Rough figures, taken from calculations and perturbed at random

* polar orthorhombic HfO2, Sc on Hf's site next to Si on Hf's site: approximate HSE06 Fermi-level-dependent binding energy at mid-gap -0.21 eV